These calculated values have been blurred a little, so none is exact

Formula, Space group, System, Functional, Remark, Result
SiC, -, "interstitial Zr atom in the +2 charge state, 3C", approximate HSE06, "If the spin changes on the way, to 2 unpaired electrons, the barrier in r2SCAN could be as low as 1.84 eV", activation energy for migration (in all three dimensions) 1.88 eV
GeO2, P42/mnm, "Na on interstitial sites [+1], rutile", approximate r2SCAN, -, migration energy (along [0 0 1]) 0.31 eV
BN, -, "+2 state of Be interstitial, hexagonal", approximate HSE06, -, migration energy (within the (0 0 1) plane) 0.72 eV
β-Si3N4, -, Ar(i) in the 0 charge state, approximate HSE06, -, activation energy for migration (along [0 0 1]) 0.12 eV
Sc2O3, -, "interstitial Sn with charge +4, bixbyite", approximate HSE06, -, migration barrier (in all three dimensions) 2.87 eV
TiC, Fm-3m, "interstitial N diffusion, rock-salt", approximate r2SCAN, -, activation energy for migration (in all three dimensions) 3.4 eV
In2O3, Ia-3, "Hf_i [+4], bixbyite", approximate r2SCAN, "In r2SCAN a form with the displaced host atom further from the guest, or the host further rearranged, lies up to 0.9 eV below the lowest compact form", migration enthalpy (in all three dimensions) 1.6 eV
Si2N2O, -, "+2 state of Ta interstitial, orthorhombic, unpaired electrons: 3", approximate r2SCAN, -, kinetic barrier to long-range diffusion (along [0 0 1]) 0.88 eV
SiGe, F-43m, "P_int^+1, ordered zinc-blende", approximate HSE06, -, migration barrier (in all three dimensions) 0.39 eV
AlN, -, "Sn_int(0), wurtzite", approximate r2SCAN, "r2SCAN's barrier changed by +0.33 eV from the smaller supercell to the larger, so it may not be converged in the cell's size", migration barrier (within the (0 0 1) plane) 1.83 eV
ZrSiO4, I41/amd, "O-site C with an adjacent O vacancy [-2], zircon-type", approximate r2SCAN, -, hopping barrier for long-range diffusion (in all three dimensions) 3.77 eV
HfSiO4, -, "interstitially diffusing Cl, q = +1, zircon-type", approximate HSE06, "The lowest form's or the saddle's largest moves, in the smaller cell and then in HSE06, add up to over 0.8 Å, so HSE06's value is less sure", diffusion barrier (along [0 0 1]) 0.21 eV